Estimates from a network trained on simulations for possibly hypothetical materials (not simulated directly).

Calculations on the Ti(0001)/TiO2(100) (rutile type) interface with ML-r2SCAN+rVV10 with HSE06 band edges yield a Schottky barrier height for electrons of 0.3 eV.
With ML-r2SCAN with HSE06 band edges, we obtain for an aluminum dopant on a scandium site in triclinic Sc2S3 (space group P-1, triclinic) (in the growth that favours it most) (remark: further charges may be stable) an energy of defect formation with the Fermi level at the gap centre of 0.4 eV.
With ML-DFT (r2SCAN), we obtain for a Ni3Ir gate electrode on a-HfO2 (remark: a learned potential made the glass) an unrelaxed W_sep of 2.1 J m⁻².
Calculations on a neutral barium vacancy in triclinic Li3BaCaPN4 (space group P-1, triclinic) (Ba-rich) with ML-DFT (r2SCAN) yield a formation energy E_f of 4.6 eV.